{"formula": "IrK2N12", "sg": "R3, rhombohedral", "xc": "ML-DFT (r2SCAN)", "remark": "without LO-TO splitting", "highest optical phonon frequency at Γ [cm⁻¹]": 2040}
{"formula": "orthorhombic ZrGeTe4 (010)/fergusonite GdNbO4 (110) stack", "xc": "ML-r²SCAN+rVV10 with HSE06 band edges", "remark": "4f levels left out", "valence-band edge of ZrGeTe4 above that of GdNbO4 [eV]": 1.99}
{"formula": "a-SiO2/a-HfO2 interface with B–Te oxide interlayer (cation ratio 75:25)", "xc": "ML-DFT (r2SCAN)", "remark": "a learned potential made the glass; this method failed a lab check; the HfO2 is largely crystalline", "Vth shift [V]": -0.567}
{"formula": "S33Tm26", "sg": "P-6, hexagonal", "case": "(10-10)-oriented surface", "xc": "ML-RPBE", "E_ads(O) from RPBE [eV]": -2.46}
{"formula": "cubic SrTiO3 (100)/trigonal La2O3 (0001) stack, coincidence cell 2", "xc": "ML-r²SCAN+rVV10 with HSE06 band edges", "valence-band edge of SrTiO3 above that of La2O3 [eV]": -0.26}
{"formula": "Fe2Nb4O21Ra4Ti2", "sg": "Pmm2, orthorhombic", "case": "at 300 K", "xc": "ML-DFT (r2SCAN)", "lattice thermal conductivity κl in the absence of isotopic disorder [W/(m·K)]": 2.60}
{"formula": "β-Al0.5Ga1.5O3/β-Al1.5In0.5O3 on β-Al1.5Ga0.5O3(010)", "xc": "an ML model of a dielectric-dependent hybrid+SOC", "remark": "this method failed a lab check", "valence-band edge of β-Al0.5Ga1.5O3 above that of β-Al1.5In0.5O3 [eV]": 0.28}
{"formula": "Ba5Cd2", "sg": "C2/c, monoclinic", "xc": "ML-DFT (r2SCAN)", "bulk modulus K [GPa]": 12.7}
{"formula": "Li4Te4Th", "sg": "I-42m, tetragonal", "xc": "ML-r²SCAN+rVV10", "estimated electronic band gap [eV]": 2.07}
{"formula": "GaO3V", "sg": "Pmmn, orthorhombic", "case": "(010)-oriented surface", "xc": "ML-r²SCAN+U+rVV10", "valence band maximum below the vacuum level [eV]": 5.86}
{"formula": "MgO6TiW", "sg": "P-31c, trigonal", "xc": "ML-DFT (r2SCAN)", "bulk modulus K [GPa]": 145}
{"formula": "Sc2Pt/BeTe (001)", "xc": "ML-DFT (r2SCAN)", "interfacial energy σ [J m⁻²]": -0.07}
{"formula": "AlGaIn2S4", "sg": "P-1, triclinic", "case": "S-site vacancy", "xc": "ML-DD-RSH-CAM", "remark": "further charges may be stable", "transition level ε(0/-) measured from the VBM [eV]": 1.30}
{"formula": "amorphous SiO2/HfO2 with an oxide layer of 75% Ba and 25% Al", "xc": "ML-DFT (r2SCAN)", "remark": "a learned potential made the glass; this method failed a lab check; the HfO2 is largely crystalline", "Vth shift [V]": -1.076}
{"formula": "CeRb2S15Te10Y", "sg": "P1, triclinic", "xc": "ML-r²SCAN+rVV10", "electron effective mass m* [m_0]": 1.13}
{"formula": "B2C2Nb5Sn2Ti", "sg": "P3m1, trigonal", "xc": "ML-DFT (r2SCAN)", "formation energy [eV per atom]": -0.62}
{"formula": "AlFeRh2", "sg": "Fm-3m, cubic", "case": "(110)-oriented surface", "xc": "ML-RPBE", "E_ads(S) from RPBE [eV]": -1.66}
{"formula": "non-crystalline NbSiOx (Nb:Si = 66:34)", "xc": "ML-r²SCAN with HSE06's shift", "remark": "a learned potential made the glass; this method failed a lab check", "estimated Tauc gap energy ET [eV]": 4.38}
{"formula": "AlAs0.8125Sb0.1875/GaAs on AlAs0.875P0.125(001)", "xc": "ML-HSE06+SOC", "remark": "this method failed a lab check", "conduction-band edge of GaAs above that of AlAs0.8125Sb0.1875 [eV]": 0.02}
{"formula": "O6Sc3Tm", "sg": "Cc, monoclinic", "xc": "ML-hybrid DFT (HSE06)", "high-frequency dielectric constant": 4.00}
{"formula": "CoSn", "sg": "C2/m, monoclinic", "case": "Co_Sn–Sn_Co double antisite, charge: 0", "xc": "ML-DFT (r2SCAN)", "energy cost of swapping two nearby atoms [eV]": 1.94}
{"formula": "In0.25Ga0.75As/In0.625Al0.375As heterojunction, coherently strained to (001)-oriented InP", "xc": "ML-HSE06+SOC", "remark": "this method failed a lab check", "conduction-band edge of In0.625Al0.375As above that of In0.25Ga0.75As [eV]": 0.29}
{"formula": "Yb3Si5 on N-terminated diamond(001)", "xc": "ML-r²SCAN with HSE06 band edges", "remark": "this method failed a lab check", "n-type SBH [eV]": 3.28}
{"formula": "BiGe4Te5", "sg": "Immm, orthorhombic", "xc": "ML-r²SCAN+rVV10", "modulus of elasticity in shear [GPa]": 22.1}
{"formula": "TiNb3O6", "sg": "P6322", "xc": "ML-r²SCAN+U", "hole effective mass [m_0]": 1.34}
{"formula": "Al0.6875Ga0.3125Sb/In0.0625Ga0.9375Sb heterojunction, coherently strained to (001)-oriented GaAs0.125Sb0.875", "xc": "ML-HSE06+SOC", "remark": "this method failed a lab check", "valence-band edge of Al0.6875Ga0.3125Sb above that of In0.0625Ga0.9375Sb [eV]": -0.33}
{"formula": "Cu4Si3", "sg": "P-4m2", "case": "Si and Cu on each other's sites, charge: 0", "xc": "ML-DFT (r2SCAN)", "energy cost of swapping two nearby atoms [eV]": 1.03}
{"formula": "non-crystalline zirconium barium oxide (Ba/(Zr+Ba) = 0.18)", "xc": "ML-r²SCAN+rVV10", "remark": "a learned potential made the glass", "mass per unit volume [g/cm^3]": 5.38}
{"formula": "PtS2", "sg": "P-3m1, trigonal", "case": "substitutional P on the S site, in the growth that favours it most", "xc": "ML-r²SCAN+rVV10 with HSE06 band edges", "remark": "further charges may be stable", "formation energy (EF = Eg/2) [eV]": 1.19}
{"formula": "cubic AlAs (110) covered by tetragonal NbP (103)", "xc": "ML-r²SCAN+rVV10 with HSE06 band edges", "remark": "this method failed a lab check", "n-type SBH [eV]": 0.85}
{"formula": "Fe2MoP12", "sg": "Pbcn, orthorhombic", "case": "substitutional S on the P site", "xc": "ML-r²SCAN with HSE06 band edges", "remark": "further charges may be stable", "transition level ε(+/0) measured from the VBM [eV]": 0.59}
{"formula": "MgAgAs-type DyPdSb", "case": "Dy-site vacancy, in the growth that favours it most", "xc": "ML-r²SCAN with HSE06 band edges", "remark": "further charges may be stable", "formation energy (EF = Eg/2) [eV]": 1.08}